Surrogate-model predictions

P6/mmm LaCu2(10-11) on Pm-3m FeRh(110) was studied in ML-estimated r²SCAN+rVV10, where its interfacial work of separation equals 2.75 J/m².
the rutile-type IrO2 (101)/Ir (111) interface was studied in ML-estimated r²SCAN+rVV10 (remark: this method has passed no lab check, and failed one on pairs that react), where its interfacial work of separation equals 2.78 J/m².
Within ML-estimated r²SCAN+rVV10, the V-ended A15-type V3Si (001)/Rh (001) interface (remark: this method has passed no lab check, and failed one on pairs that react) is found to have an interfacial work of separation of 5.82 J/m².
orthorhombic TiSi (110) on an orthorhombic Ni3B (010) substrate was studied in ML-estimated r²SCAN+rVV10, where its interfacial work of separation equals 4.74 J/m².
Within ML-estimated r²SCAN+rVV10, fcc Th (110) on a rhombohedral KLaO2 (10-14) substrate (remark: this method failed a lab check: work of separation) is found to have an interfacial work of separation of 1.13 J/m².
Within ML-estimated r²SCAN+rVV10, β′-NbRu (111) on a fluorite-type PtIn2 (110) substrate is found to have an interfacial work of separation of 3.13 J/m².
P42/nmc ZrO2(101) on P-3m1 MgCl2(0001) was studied in ML-estimated r²SCAN+rVV10, where its interfacial work of separation equals 0.34 J/m².
hcp Tl (10-11) on a hexagonal C (0001) substrate was studied in ML-estimated r²SCAN+rVV10, where its interfacial work of separation equals 0.39 J/m².
hexagonal TaS2 (0001) on a cubic ZrB12 (111) substrate was studied in ML-estimated r²SCAN+rVV10, where its interfacial work of separation equals 1.49 J/m².
Within ML-estimated r²SCAN+rVV10, the anti-CdI2-type Ta2C (0001)/CuZn (110) interface (remark: this method has passed no lab check, and failed one on pairs that react) is found to have an interfacial work of separation of 4.08 J/m².
hexagonal Mg3BN3 (10-10) on a tetragonal TeO2 (110) substrate was studied in ML-estimated r²SCAN+rVV10, where its interfacial work of separation equals 1.47 J/m².
Within ML-estimated r²SCAN+rVV10, cubic YH2 (110) on a fcc Co (100) substrate is found to have an interfacial work of separation of 2.13 J/m².
tetragonal MoO2 (100) on a pyrochlore Bi2Ru2O7 (111) substrate was studied in ML-estimated r²SCAN+rVV10, where its interfacial work of separation equals 1.06 J/m².
Within ML-estimated r²SCAN+rVV10, cubic ZrRh3 (111) on a monoclinic Pt3Si (11-1) substrate is found to have an interfacial work of separation of 4.6 J/m².
Within ML-estimated r²SCAN+rVV10, P63/mmc Ti3AlC2(0001) on F-43m CdTe(110) (remark: this method failed a lab check: work of separation) is found to have an interfacial work of separation of 2.22 J/m².
Within ML-estimated r²SCAN+rVV10, cubic Co2MnGa (100) on a cubic HfC (100) substrate is found to have an interfacial work of separation of 3.35 J/m².
Within ML-estimated r²SCAN+rVV10, hexagonal WC (10-10) on a trigonal CaCd2Sb2 (0001) substrate (remark: this method failed a lab check: work of separation) is found to have an interfacial work of separation of 1.31 J/m².
Within ML-estimated r²SCAN+rVV10, δ-Ni2Si (001) on a hexagonal Tc (10-11) substrate is found to have an interfacial work of separation of 5 J/m².
Im-3m W(100) on I4/mcm Hf2Si(001) was studied in ML-estimated r²SCAN+rVV10, where its interfacial work of separation equals 6.03 J/m².
fcc Cu (111) on an orthorhombic SrGd2O4 (100) substrate was studied in ML-estimated r²SCAN+rVV10 (remark: this method failed a lab check: work of separation), where its interfacial work of separation equals 0.65 J/m².
Within ML-estimated r²SCAN+rVV10, the pseudobrookite-type Ta3N5 (110)/Re (0001) interface (remark: this method failed its lab check) is found to have an interfacial work of separation of 2.75 J/m².
R-3c LaCuO3(11-20) on Cmce BaSiN2(010) was studied in ML-estimated r²SCAN+rVV10 (remark: this method failed a lab check: work of separation), where its interfacial work of separation equals 1.26 J/m².
Within ML-estimated r²SCAN+rVV10, γ′-Cu3Al (021) on a 1T-PtTe2 (0001) substrate is found to have an interfacial work of separation of 1.11 J/m².
Within ML-estimated r²SCAN+rVV10, trigonal V6C5 (0001) on a cubic CdSe (111)A substrate (remark: this method failed a lab check: work of separation) is found to have an interfacial work of separation of 1.79 J/m².